* Th4Nb5CN9 (Pmm2), nitrogen vacancy migration, path: the easiest: ML-r2SCAN on a learned potential's paths diffusion energy barrier 2.41 eV
* F14H18N4O2S2Si (C2): ML-r2SCAN+rVV10 predicted energy gap 5.82 eV
* Bi(HSeO3)(SeO3) (Cc), point defect V_H: ML-HSE06 hybrid DFT (remark: further charges may be stable) E(+1/0) - E_VBM 0.46 eV
* AlSn2Ge10Sb6 (Cccm): ML-r2SCAN meta-GGA ΔHf 0.06 eV per atom
* (103)-oriented CsKIn2Se4 surface (P-1): ML-r2SCAN meta-GGA ionisation energy 4.95 eV
* TiPb gate on a-Al2O3: ML-r2SCAN meta-GGA (remark: a learned potential made the glass; this method failed a lab check) gate electrode EWF 4.08 eV
* (0001)-oriented ordered CdSe0.2S0.8 surface (R3m), from the bulk band edges: ML-r2SCAN+rVV10 ionisation energy 6.05 eV
* bilayer of VSiTe3: ML-r2SCAN+rVV10 (remark: this method failed a lab check) interlayer separation energy 0.290 J m-2
* Ba3Na3Tm4VO13 (I-42d): ML-r2SCAN meta-GGA electronic part of the relative permittivity at the r²SCAN level 3.80
* amorphous silicon-antimony-tellurium-selenium (13 at.% Si, 4 at.% Sb, 59 at.% Te and 24 at.% Se): an ML model of a learned potential mass density ρm 4.85 g/cm³
* Na3Ac2Y4Ag3Te12 (C2/m): ML-r2SCAN+rVV10 predicted energy gap 1.12 eV
* MgCdSi2P4 (I-4), Mg vacancy, in the growth that favours it most: ML-r2SCAN with HSE06 band edges (remark: further charges may be stable) defect formation energy with EF halfway between the VBM and CBM 2.05 eV
* Ba3Zr2O7 (Cmcm), (010) surface: ML-r2SCAN meta-GGA γ_surf 0.58 J m-2
* interface of Si0.6875Ge0.25Sn0.0625 with ZnSe0.75Te0.25 on Si0.5Ge0.5(001): ML-HSE06 + spin-orbit coupling (remark: this method failed a lab check) conduction band step from the first layer to the second layer 0.28 eV
* a-Si-Sc-Ta-O (cation ratio Si:Sc:Ta = 42:30:28): ML-r2SCAN meta-GGA (remark: a learned potential made the glass) energy of formation -3.12 eV per atom
* Ba3SrH2Os2O10 (P2_1): ML-r2SCAN meta-GGA average electron effective mass 5.9 m_0